At the ML-r2SCAN+rVV10 with HSE06 band edges level, Pnma NiGe(001) on P2/c ScTaO4(010) (remark: this method failed a lab check) shows an n-type Schottky barrier height of 1.34 eV.
According to ML-r2SCAN+rVV10 with HSE06 band edges, AlGaN2(010) [wurtzite (10-10)] with a SrRuO3(010) overlayer (remark: this method failed a lab check) has an n-type Schottky barrier height of 2.56 eV.
At the ML-r2SCAN+rVV10 with HSE06 band edges level, BeO(10-10) with a FePt(001) overlayer (remark: this method failed a lab check) shows an n-type Schottky barrier height of 4.94 eV.
According to ML-r2SCAN+rVV10 with HSE06 band edges, AlF3(01-12) with a MoP(0001) overlayer, fit 4 (remark: this method failed a lab check) has an n-type Schottky barrier height of 3.01 eV.
At the ML-r2SCAN+rVV10 with HSE06 band edges level, Y2SiO5(20-1) with a NiGe(101) overlayer (remark: this method failed a lab check) shows an n-type Schottky barrier height of 2.68 eV.
According to ML-r2SCAN+rVV10 with HSE06 band edges, Sr3SiO5(100) with a Ru(10-10) overlayer (remark: this method failed a lab check) has an n-type Schottky barrier height of 3.17 eV.
At the ML-r2SCAN+rVV10 with HSE06 band edges level, Th2N2Te(103) with a LaBi(100) overlayer (remark: this method failed a lab check) shows an n-type Schottky barrier height of 1.07 eV.
At the ML-r2SCAN+rVV10 with HSE06 band edges level, B2O3(01-11) with an Au(100) overlayer (remark: this method failed a lab check) shows an n-type Schottky barrier height of 3.46 eV.
At the ML-r2SCAN+rVV10 with HSE06 band edges level, SiO2(101) [I-42d] with an Al(100) overlayer (remark: this method failed a lab check) shows an n-type Schottky barrier height of 2.70 eV.
At the ML-r2SCAN+rVV10 with HSE06 band edges level, GaS(0001) with a FePt(101) overlayer (remark: this method failed a lab check) shows an n-type Schottky barrier height of 0.52 eV.
According to ML-r2SCAN+rVV10 with HSE06 band edges, ZrSiO4(110) with a NbC(100) overlayer (remark: this method failed a lab check) has an n-type Schottky barrier height of 1.47 eV.
According to ML-r2SCAN+rVV10 with HSE06 band edges, Pm-3m TbHg(110) on P-3m1 La2O3(01-11) (remark: this method failed a lab check; 4f levels left out) has an n-type Schottky barrier height of 1.13 eV.
At the ML-r2SCAN+rVV10 with HSE06 band edges level, P2O5(100) with a LaSn3(110) overlayer (remark: this method failed a lab check) shows an n-type Schottky barrier height of 0.56 eV.
According to ML-r2SCAN+rVV10 with HSE06 band edges, AlSb(110) with a Cu3Al(100) overlayer (remark: this method failed a lab check) has an n-type Schottky barrier height of 0.84 eV.
According to ML-r2SCAN+rVV10 with HSE06 band edges, RuP2(001) with a MoP(10-10) overlayer (remark: this method failed a lab check) has an n-type Schottky barrier height of 0.45 eV.
At the ML-r2SCAN+rVV10 with HSE06 band edges level, SrCuAs(10-10) with a Hf(0001) overlayer (remark: this method failed a lab check) shows an n-type Schottky barrier height of 0.59 eV.